Rough figures, taken from calculations and perturbed at random.

What does approximate r2SCAN give for the (+/0) thermodynamic transition level above the valence band edge of the Ti_{Hf}–Ga_{Hf} complex in ordered Hf0.5Zr0.5O2 (Pc, No. 7, ordered alloy) (remark: the host may rearrange around Ga_Hf–Ti_Hf(+1))? about 0.0 eV.
In the approximate r2SCAN description of the crystalline IrNb/a-HfO2 interface, interfacial oxygen 2 nm⁻² (remark: a learned potential made the glass), the rigid work of separation is 3.76 J m-2.
For the O_{i}–Sn_{Si} complex in silicon-I, the complex binding energy (neutral defects, energy released on pairing) expected from approximate HSE06 is -0.67 eV.
Estimated metastable (0/-) thermodynamic transition level above the valence band edge for the O_{i}–F_{O} complex in hafnium oxide (HfO2) (Pca2_1, No. 29) (remark: the host may rearrange around F_O–O_i(0); F_O–O_i(-1) has rearranged away from the named sites) (approximate r2SCAN): about 0.59 eV.
Within approximate r2SCAN with HSE06 band edges, the ΦBn for a lanthanum/3C-SiC(100) stack (remark: this method failed its lab check) comes to about 0.52 eV.
The approximate r2SCAN+rVV10 with HSE06 band edges ΦBp for hexagonal hafnium(0001)/trigonal barium magnesium niobate (0001) (remark: this method failed a lab check: a barrier's change between two metals on one substrate) is 4.15 eV.
Next is a HfGa3/Ga2AsSb(001) stack (remark: this method failed its lab check), where approximate r2SCAN with HSE06 band edges puts the ΦBp at -0.1 eV.
With approximate HSE06, the highest saddle-point energy for solute jumps for vacancy-assisted diffusion of substitutional S on O sites in α-quartz silica (P3_221, No. 154, neutral) (remark: At the highest saddle the closed shell isn't the lowest electronic state) is about 3.8 eV.
At the approximate r2SCAN level, the (2+/+) thermodynamic transition level above the valence band edge for the N_{i}–C_{Ga} complex in hexagonal gallium nitride is 0.00 eV.
The approximate r2SCAN+rVV10 with HSE06 band edges data give the valence band offset (GaTe relative to PbBi2Te4) for the 2D heterostructure PbBi2Te4/gallium telluride (remark: this method failed a lab check: barrier for holes) as -0.43 eV.
The approximate HSE06 functional places the complex binding energy (neutral defects, energy released on pairing) for the In_{Ga}–C_{As} complex in zinc blende gallium arsenide at 0.09 eV.
For the complex binding energy (Fermi level at the host's own trapped hole's level, energy released on pairing) for the H_{i}–Si_{Ge} complex in quartz-type germanium dioxide, the approximate HSE06 value is about -0.46 eV.
Approximate HSE06 (2+/+) thermodynamic transition level above the valence band edge for N on O's site next to Sr on La's site in hexagonal La2O3 (P-3m1) (remark: the host may rearrange around N_O–Sr_La(+2); the host may rearrange around N_O–Sr_La(+1)): about 1.77 eV.
